Surrogate-model predictions

{"formula": "body-centered cubic Nb(110) with a cubic Ir(110) overlayer", "xc": "surrogate r2SCAN+rVV10", "work of separation [J/m²]": 6.5}
{"formula": "monoclinic Ba2ZnO3(001) with a tetragonal AlGaAs2(100) [zincblende (110)] overlayer", "xc": "surrogate r2SCAN+rVV10", "work of separation [J/m²]": 1.7}
{"formula": "cubic ZnAl2O4(111) with a hexagonal Mg(0001) overlayer", "xc": "surrogate r2SCAN+rVV10", "remark": "this method failed a lab check: work of separation", "work of separation [J/m²]": 2.3}
{"formula": "wurtz-stannite Cu2MgSiSe4(010) with a tetragonal NbRu(111) overlayer", "xc": "surrogate r2SCAN+rVV10", "remark": "this method failed a lab check: work of separation", "work of separation [J/m²]": 2.2}
{"formula": "hexagonal PtSn(10-11) with a tetragonal Ti4O5(101) overlayer", "xc": "surrogate r2SCAN+rVV10", "work of separation [J/m²]": 3.3}
{"formula": "Pm-3m NdCd(111) on Fm-3m NaCl(110)", "xc": "surrogate r2SCAN+rVV10", "remark": "this method failed a lab check: work of separation", "work of separation [J/m²]": 0.6}
{"formula": "CsCl-type VTc(111) with a tetragonal Hf3Te2(001) overlayer", "xc": "surrogate r2SCAN+rVV10", "work of separation [J/m²]": 2}
{"formula": "rhombohedral NaScO2(0001) with a hexagonal Hf(10-11) overlayer", "xc": "surrogate r2SCAN+rVV10", "remark": "this method failed a lab check: work of separation", "work of separation [J/m²]": 0.7}